- BCuSe2 (space group I-42d, tetragonal), Co-on-Cu substitution, in the growth that favours it most: ML-r²SCAN with HSE06 band edges (remark: further charges may be stable) formation energy with Fermi level at valence band top (charge 0) 0.94 eV